Estimated by a model fitted to DFT

## diamond cubic Si (space group Fd-3m), Hf_Si-Ni_i complex
surrogate HSE06 results
energy gain upon Hf_Si(0) + Ni_i(0) + h⁺ → Hf_Si–Ni_i(+1): 0.34 eV

## A-La2O3, complex of Se occupying one O site and Ti on the La sublattice at nearest-neighbour separation
surrogate HSE06 results
E_B (neutral): 0.83 eV

## α-quartz SiO2, Fe substituting for Si adjacent to C at a site normally held by Si
estimated HSE06 results
remark: shallow levels aren't counted
thermodynamic charge transition level (+1/0) from the valence band: 0.99 eV

## rutile SnO2, nearest-neighbour configuration of Fe substituting for Sn and Ba substituting for Sn
ML-estimated HSE06 results
remark: shallow levels aren't counted
CBM-referenced depth of ε(+1/0): 2.12 eV